Surrogate-model predictions

Calculations on the Be_Al–C_O complex in alpha-Al2O3 with ML-estimated HSE06 yield a binding energy (positive if they attract) (Be_Al(-1) + C_O(0) → Be_Al–C_O(-1)) of 0.27 eV. With estimated HSE06, we obtain for a complex of a germanium-for-silicon substitution and a vanadium-for-carbon substitution in 3C-SiC in F-43m a binding energy (positive if they attract) (Ge_Si(0) + vanadium_C(+1) → Ge_Si–vanadium_C(+1)) of 0.15 eV.